Compound  Symmetry  System  Functional  Energy to exchange two nearby atoms [eV]
ZnSe  P6422  Zn and Se on each other's sites, charge: 0  ML-r²SCAN+rVV10  4.9
AsBO6Si  P21  Si/As site exchange, charge: 0  ML-r2SCAN meta-GGA  0.9